Values estimated by a neural network (not calculations):

ML-r2SCAN+rVV10 with HSE06 band edges run on Cu3TaS4(100)/CuInS2(110) junction finished: VBO (film relative to the substrate) = -0.35 eV